Ba8Sc8O23 [Amm2], neutral O monovacancy (V(O)), O-rich by ML-r²SCAN+U => defect formation energy 0.30 eV
Ga2GeS(110) surface [I-42d] by ML-r²SCAN+rVV10 => surface energy per unit area 0.82 J m⁻²
Si2Ag3Mo3O8 [C2/c] by ML-DFT-r2SCAN => bulk resistivity at room temperature 32.7 μΩ-cm
a-Al0.8Hf0.2O0.91N0.39/InP by ML-r²SCAN with hybrid band edges (remark: a learned potential made the glass; this method failed a lab check) => conduction band step from the semiconductor to the insulator 2.44 eV
zirconium (Zr) [P6/mmm], dilute-limit Sn incorporation by ML-DFT-r2SCAN => enthalpy of solution from the pure element -1.23 eV
CaSi4O9 [P-6c2] by ML-DFT-r2SCAN => compression modulus 140 GPa
ordered Hg0.2Zn0.8S [P3m1], S monovacancy (V(S)), in the growth regime where the defect forms most readily by ML-r²SCAN with HSE06 band edges (remark: further charges may be stable) => midgap formation energy 1.21 eV
La15ScSi24O72 [P1] by ML-r²SCAN+U => formation energy per atom -3.43 eV per atom